Machine-learning estimates, not calculations

[estimated r2SCAN+rVV10] Fm-3m TiN(100) on I-42d CuPN2(101) (remark: this method failed a lab check: work of separation): work of separation = 2.07 J/m²
[estimated r2SCAN+rVV10] tantalum (110) bonded to WSi-terminated pentatungsten trisilicide (110) (remark: this method has passed no lab check, and failed one on pairs that react): work of separation = 5.1 J/m²
[estimated r2SCAN+rVV10] magnesium germanium arsenide (001)/copper indium oxide (11-20) stack: work of separation = 1.72 J/m²
[estimated r2SCAN+rVV10] dicobalt silicide (101)/Nb5B6 (010) stack: work of separation = 5.18 J/m²
[estimated r2SCAN+rVV10] Pm-3m VTc(110) on P6/mmm LaGa2(10-12): work of separation = 3.2 J/m²
[estimated r2SCAN+rVV10] Bi4Se3 (0001)/barium molybdate (101) stack (remark: this method failed a lab check: work of separation): work of separation = 0.28 J/m²
[estimated r2SCAN+rVV10] CaIn2P2 (0001)/Ge2As2Te5 (0001) stack: work of separation = 1.22 J/m²
[estimated r2SCAN+rVV10] copper (111)/barium trisulfide (100) stack (remark: this method failed a lab check: work of separation): work of separation = 1.59 J/m²